Calculated results with some random noise added

- HfZrO4 (Pc), complex of the Y-on-Zr substitution and Ti substituting for Hf at nearest-neighbour separation, an ordered alloy: approximate HSE06 neutral-state association energy 0.52 eV
- w-AlN, complex of Si replacing an Al atom and the Al vacancy: approximate HSE06 (remark: v_Al can rearrange into a lower defect) binding energy (positive if they attract) (Si_Al(+1) + v_Al(-2) → Si_Al–v_Al(-1)) 1.7 eV
- 3C-SiC (F-43m), nearest-neighbour pair of O substituting for C and a vacancy left by a missing Si atom: approximate HSE06 (remark: v_Si can rearrange into a lower defect) energy gain upon O_C(0) + v_Si(-1) → O_C–v_Si(-1) 3.77 eV
- rutile GeO2 (P42/mnm), Sb on Ge's site next to a vacancy of O: approximate HSE06 +3/+1 ionization level above the VBM 0.9 eV
- alpha-Al2O3, iron on the aluminum site: approximate HSE06 ε(+2/+1) measured down from the conduction band edge 6.93 eV
- hexagonal GaN, O on N's site next to a vacancy of N: approximate HSE06 transition level below conduction band (+1/0) 0.76 eV
- rhombohedral perovskite LaAlO3, Mg on Al's site next to Mg on Al's site: approximate HSE06 (remark: the host may rearrange around Mg_Al–Mg_Al(0)) binding energy of the neutral pair 0.77 eV
- polar orthorhombic HfO2, Sn atom at an interstitial site with charge +4: approximate r2SCAN (remark: r2SCAN's barrier changed by +0.41 eV from the smaller supercell to the larger, so it may not be converged in the cell's size) migration barrier (along [0 0 1]) 2.42 eV